| crystal | symmetry | theory | resistivity times mean free path along worst axis [×10⁻¹⁶ Ω m²] |
|---|---|---|---|
| SrSiNiGe2 | I-4m2 | ML-r2SCAN | 22.8 |
| MoFe7Ir24 | I4/mmm, No. 139 | ML-r2SCAN | 17.8 |
| Ti4AlGaN2 | P-6m2, No. 187 | ML-r2SCAN | 29.5 |
| LaPtPO | P63/mmc, No. 194 | ML-r2SCAN+rVV10 | 165 |
| Zr5Ti15Cu6Ag4S10 | P21/c | ML-r2SCAN | 74 |
| Pd12Zn3In | P4/mmm, No. 123 | ML-r2SCAN | 10.5 |
| Rh2HfGe | Cmcm, No. 63 | ML-r2SCAN | 29.9 |
| Zn4Sn3Rh | P4/mmm, No. 123 | ML-r2SCAN | 16.4 |
| FSnTe2 | Cmmm, No. 65 | ML-r2SCAN+rVV10 | 126 |
| Mg4RhPtSi2 | Pm, No. 6 | ML-r2SCAN | 141 |
| Ca4HfMg5 | P4/mmm, No. 123 | ML-r2SCAN | 30.4 |
| Ni8Pt2Zn | C2/m, No. 12 | ML-r2SCAN | 11.5 |
| Y3Sc3RuS2 | P-62m | ML-r2SCAN | 33.3 |
| MoTi6N4 | Cmcm, No. 63 | ML-r2SCAN | 23.0 |
| Li3TmNi8 | R3m | ML-r2SCAN | 14.6 |
| Al3Ga21Fe2Sn6 | I-4m2, No. 119 | ML-r2SCAN | 46.0 |